{"formula": "tetragonal Ti5Te4(110)/rhombohedral MgPSe3(0001) interface", "xc": "ML-r2SCAN+rVV10 with HSE06 band edges", "remark": "this method failed a lab check", "ΦBn [eV]": 0.70}
{"formula": "IrMg2H7", "sg": "R-3m", "xc": "ML-HSE06", "electronic dielectric constant": 3.97}
{"formula": "CuV2O6 (copper metavanadate)", "sg": "Pm-3m", "xc": "ML-HSE06, on the structure from r2SCAN+U", "electronic dielectric constant": 4.13}
{"formula": "Zn0.4375Cd0.5625Se/InAs on InP(001)", "xc": "ML-HSE06 + spin-orbit coupling", "remark": "this method failed a lab check", "CBO (second layer relative to the first layer) [eV]": -0.41}